Estimates from a network trained on simulations for real and hypothetical materials:

CdNi2F6 in P-31m by ML-r2SCAN+U -> largest atomic moment 1.77 μB